Estimated by a model fitted to DFT

ML-HSE06 gives an iron–molybdenum defect pair (Fe_Hf–Mo_Hf) in m-hafnium dioxide a complex binding energy for Fe_Hf′ + Mo_Hf• ⇌ (Fe_Hf-Mo_Hf)× (energy released on pairing) of 0.41 eV.